Machine-learning estimates, not calculations

theta-Al2O3, substitutional In on the Al site with substitutional Br on the O site as its nearest neighbour by ML-predicted HSE06 (remark: shallow levels aren't counted) -> E(+2/+1) − E_VBM 0.24 eV
diamond cubic Si (Fd-3m), S_Si substitutional defect next to a single Na interstitial by estimated HSE06 (remark: shallow levels aren't counted) -> transition level above valence band (+2/+1) 0.09 eV
4H-SiC, Cl at a site normally held by C immediately neighbouring the In_C substitutional defect by ML-HSE06 (remark: shallow levels aren't counted) -> transition level for -1/-2 relative to the VBM 3.12 eV
baddeleyite (ZrO2), nearest-neighbor pair of a Cu atom at an interstitial site and a Nb atom occupying a Zr site by ML-estimated HSE06 (remark: shallow levels aren't counted) -> transition level above valence band (+1/0) 4.09 eV
m-HfO2, interstitial O adjacent to the Li interstitial by surrogate HSE06 (remark: shallow levels aren't counted) -> thermodynamic charge transition level (+2/+1) from the valence band 0.6 eV
hexagonal BN, complex of As in place of one B atom and Ti on the B site by ML-predicted HSE06 (remark: shallow levels aren't counted) -> +3/+2 level relative to the VBM 0.84 eV
α-GaN, Y_Ga-Cr_i complex by estimated HSE06 (remark: shallow levels aren't counted) -> ε(+2/+1) − E_V 1.7 eV